Estimates, from a fitted model

For each compound: ML-estimated band gap [eV]; ML-estimated Debye characteristic temperature [kelvin]
Ni0.59Zn0.41O 3.66, 550
europium holmium cadmium phosphide Eu2Ho3Cd10P11 1.14, 260
SrO3 3.74, 370
zinc erbium gallium selenide ZnErGaSe4 2.25, 230
Sr2MgW0.5Te0.5O6 3.62, 470
mercury selenide HgSe3 1.53, 150
KDySe4 1.68, 210
Cs3Sm(AsS4)2 2.35, 160